Estimates for ideal, clean interfaces

{"compound": "Ga(010) on WO3(010) (monoclinic tungsten trioxide structure)", "method": "ML-r2SCAN+rVV10", "remark": "this method failed a lab check: a work of adhesion's change between two substrates", "ideal work of separation (W_sep) [J m⁻²]": 0.73}
{"compound": "Al₃Sc(111)/lead tungstate (001) interface", "method": "ML-r2SCAN+rVV10", "remark": "this method failed a lab check: a work of adhesion's change between two substrates", "ideal work of separation (W_sep) [J m⁻²]": 1.09}